Neural-network predictions for known or invented materials (not simulated directly):

formula; symmetry; system; theory; remark; result
In₀.₁₈₇₅Al₀.₈₁₂₅As₀.₆₂₅Sb₀.₃₇₅/InₓAl₁₋ₓP (x = 0.75) heterojunction on a (110) InAs substrate; -; -; ML-HSE06+SOC; this method failed a lab check; electron barrier from the first layer into the second -0.6 eV
body-centered cubic niobium; -; isolated Sn impurity; ML-DFT (r2SCAN); -; heat of solution from its element -0.8 eV
crystalline LuC on amorphous Al2O3; -; -; ML-DFT (r2SCAN); a learned potential made the glass; unrelaxed work of separation 3.7 J/m²
Li₄NiGa₂; R3̄m, rhombohedral; -; ML-r2SCAN, quasi-harmonic to first order; -; mean linear thermal expansion at 300 K by r2SCAN 30 10⁻⁶/K
non-crystalline In₀.₇₃Ga₀.₂W₀.₀₇O₁.₆; -; -; ML-r2SCAN+rVV10; a learned potential made the glass; density 6.7 g/cm³
W(Sn) alloy at 500 K; -; -; ML-DFT (r2SCAN); -; free energy of segregation to grain boundaries -1.6 eV
YInO₃/CaHfO₃ heterojunction on a (001) Y₀.₅Bi₀.₅Ga₀.₇₅Lu₀.₂₅O₃ substrate; -; -; an ML model of a dielectric-dependent hybrid+SOC; this method failed a lab check; electron barrier from the first layer into the second 1.2 eV
CrTeO₄; Pbcn, orthorhombic; evaluated at temperature T = 300 K; ML-r2SCAN+U; -; isotopically pure lattice thermal conductivity 13 W/(m K)
InGe₂TaO₈; I4̄m2, tetragonal; interstitial In (Inᵢ), at the chemical potential limit most favorable to the defect; ML-r2SCAN with HSE06 band edges; further charges may be stable; formation energy with Fermi level in mid gap 2.6 eV
Ba₂Zn(BO₃)₂; R3̄m, rhombohedral; (101̄4)-oriented surface, from the bulk band edges; ML-hybrid DFT (HSE06); -; ionization potential 5.6 eV
non-crystalline Si₀.₅₈Sn₀.₃₈Te₀.₀₄O₂; -; -; ML-r2SCAN+rVV10; a learned potential made the glass; Young's modulus 71 GPa
Al₃GaSb₄; P4̄3m, cubic; Al vacancy migration, ion charge: 3, path: the easiest; ML-r2SCAN+rVV10 on a learned potential's paths; -; migration barrier 1.7 eV